Surrogate-model predictions

Calculations on cubic ScSe(100)/cubic perovskite RbGeI<sub>3</sub>(100) with ML-r²SCAN+rVV10 (remark: this method failed a lab check: work of separation) yield an interfacial work of separation of 0.4 J m-2.